La9Th2Si3I11Br2 (#123) / ML-r2SCAN+rVV10 / B 27 GPa